Formula; Space group; Functional; Remark; Result
SiO2-HfO2-TiO2 glass (molar ratio 71:23:6); -; ML-r²SCAN with HSE06's shift; "a learned potential made the glass; this method failed a lab check"; estimated optical band gap (Tauc) 4.94 eV
Pnnm Pd2B(110) on I-42d CuAlTe2(110), fit 2; -; ML-r²SCAN+rVV10 with HSE06 band edges; this method failed a lab check; barrier height Φ_Bn 1.54 eV
Ti-Rh-Pd compound Ti8RhPd3; P4/mmm; ML-r²SCAN; -; estimated band-gap energy 0.00 eV
AgSiSbSe4; P4122; ML-HSE06; -; estimated band-gap energy 1.40 eV
Sr3HgV12O32; C2/m; ML-r²SCAN+U; -; electron band mass 7.7 m_0
Ir2PtSb (iridium platinum antimonide); F-43m; ML-r²SCAN+rVV10; -; bulk elastic modulus 255 GPa
Y3In5O12 (yttrium indium oxide); P21/m; ML-r²SCAN; without LO-TO splitting; highest phonon wavenumber at q = 0 (without LO–TO splitting) 656 1/cm
RhSi3P2; P1; ML-r²SCAN; -; bulk elastic modulus 131 GPa